Machine-learning estimates, not calculations

- sinoite (Si$_2$N$_2$O), defect pair of interstitial vanadium and zinc incorporated on the silicon sublattice: estimated hybrid DFT (HSE06) pairing energy for Zn$_\text{Si}^{×}$ + vanadium$_\text{i}^{••}$ ⇌ (Zn$_\text{Si}$–vanadium$_\text{i}$)$^{••}$ (energy released on pairing) 3 eV